Approximate values from a learned model for materials that may not exist:

[ML-r2SCAN] ScNb6Sb6 (space group P6/mmm, hexagonal): bulk modulus B = 125 GPa